Surrogate-model predictions

1. α-Al₂O₃, Zn-As pair (Zn_{Al}–As_{O}): surrogate HSE (remark: shallow levels aren't counted) (-/2-) level relative to the valence band maximum 4.3 eV
2. monoclinic HfO₂ [P2₁/c, #14], Be-Ta pair (Beᵢ–Ta_{Hf}): ML-estimated HSE (remark: shallow levels aren't counted) (+/0) level relative to the valence band maximum 4.51 eV